Surrogate-model predictions

B1 neodymium monotelluride (100) covered by MgCu2-type ZrW2(110) by ML-estimated r2SCAN+rVV10 => work of separation 2.32 J/m²
orthorhombic SrCaSi(001) covered by hexagonal ruthenium(10-10) by ML-estimated r2SCAN+rVV10 (remark: this method failed a lab check: work of separation) => work of separation 2.88 J/m²
Im-3m Na(110) on R-3m Bi2Te3(0001) by ML-estimated r2SCAN+rVV10 (remark: this method failed a lab check: work of separation) => work of separation 0.77 J/m²
monoclinic Cu2SiS3(010) covered by cubic cobalt disilicide (110) by ML-estimated r2SCAN+rVV10 (remark: this method failed a lab check: work of separation) => work of separation 1.68 J/m²
orthorhombic silicon diselenide (010) covered by orthorhombic strontium hafnate (010) by ML-estimated r2SCAN+rVV10 => work of separation 0.4 J/m²
hexagonal technetium(0001) covered by tetragonal Ti5Te4(110) by ML-estimated r2SCAN+rVV10 => work of separation 2.38 J/m²
body-centered cubic potassium(110) covered by 3C-Ag(100) by ML-estimated r2SCAN+rVV10 => work of separation 0.9 J/m²
silicon carbide (111)A (F-43m) covered by orthorhombic strontium carbonate (001) by ML-estimated r2SCAN+rVV10 => work of separation 1.37 J/m²
Fd-3m Si(111) on P3m1 CuScS2(11-20) by ML-estimated r2SCAN+rVV10 => work of separation 1.51 J/m²
α-cristobalite-type silica(111)–cadmium(0001) interface by ML-estimated r2SCAN+rVV10 (remark: this method failed a lab check: a work of adhesion's change between two substrates) => work of separation 0.38 J/m²
P21/m Ir4Si5(001) on P63/m Ba4Ta2O9(0001) by ML-estimated r2SCAN+rVV10 (remark: this method failed a lab check: work of separation) => work of separation 1.07 J/m²
rhombohedral silver indium oxide (01-12) covered by tetragonal InGaSb2(001) [zincblende (100)] by ML-estimated r2SCAN+rVV10 => work of separation 0.98 J/m²
body-centered cubic tungsten(110) covered by rhombohedral LiPb(01-12) by ML-estimated r2SCAN+rVV10 => work of separation 2.35 J/m²
orthorhombic Ag3Sn(100) covered by tetragonal Mo3B2(100) by ML-estimated r2SCAN+rVV10 => work of separation 2.72 J/m²
hexagonal Zr5Al3C(10-11) covered by rhombohedral Zr3O(10-11) by ML-estimated r2SCAN+rVV10 => work of separation 3.19 J/m²
hexagonal niobium diboride (10-11) covered by cubic SrMg(100) by ML-estimated r2SCAN+rVV10 => work of separation 2.12 J/m²
rhombohedral thallium bismuth telluride (01-12) covered by chalcopyrite CaGeN2(100) by ML-estimated r2SCAN+rVV10 => work of separation 1.14 J/m²
Pnnm PtGe2(101) on Pnnm CaBr2(100) by ML-estimated r2SCAN+rVV10 (remark: this method failed a lab check: work of separation) => work of separation 0.24 J/m²
CrB-type tantalum monoboride (111) covered by B1 neodymium antimonide (100) by ML-estimated r2SCAN+rVV10 => work of separation 2.09 J/m²
tetragonal Bi2OS2(001) covered by β-Co(100) by ML-estimated r2SCAN+rVV10 (remark: this method failed a lab check: work of separation) => work of separation 2.2 J/m²
rhombohedral RbLaSe2(0001) covered by cubic PtSn2(111) by ML-estimated r2SCAN+rVV10 (remark: this method failed a lab check: work of separation) => work of separation 0.33 J/m²
I4/mmm Mn2Au(103) on Cmc21 MoP2(010) by ML-estimated r2SCAN+rVV10 => work of separation 2.16 J/m²
cubic zinc sulfide (110) covered by orthorhombic YGe3(010) by ML-estimated r2SCAN+rVV10 (remark: this method failed a lab check: work of separation) => work of separation 1.33 J/m²
tetragonal silver gallium sulfide (110) covered by C11b TaNi2(110) by ML-estimated r2SCAN+rVV10 (remark: this method failed a lab check: work of separation) => work of separation 2.22 J/m²
P63/mmc RhTe(10-11) on P63/mmc TiSe(10-10) by ML-estimated r2SCAN+rVV10 => work of separation 1.35 J/m²
tetragonal tantalum dioxide (100) covered by cubic cobalt monosilicide (110) by ML-estimated r2SCAN+rVV10 => work of separation 1.21 J/m²
cubic rubidium oxide (111) covered by C54 RuAl2(001) by ML-estimated r2SCAN+rVV10 => work of separation 0.56 J/m²
cubic LaRu2(111) covered by orthorhombic ruthenium diboride (100) by ML-estimated r2SCAN+rVV10 => work of separation 3.41 J/m²
bct indium(001) covered by rhombohedral LiPb(10-11) by ML-estimated r2SCAN+rVV10 => work of separation 0.97 J/m²
α-Li2O(111) covered by B2 thallium chloride (100) by ML-estimated r2SCAN+rVV10 => work of separation 0.21 J/m²
P21/c MoO2(100) on Fm-3m Ag(100) by ML-estimated r2SCAN+rVV10 => work of separation 1.05 J/m²
cubic zinc diselenide (110) covered by hexagonal carbon(0001) by ML-estimated r2SCAN+rVV10 (remark: this method failed a lab check: work of separation) => work of separation 0.25 J/m²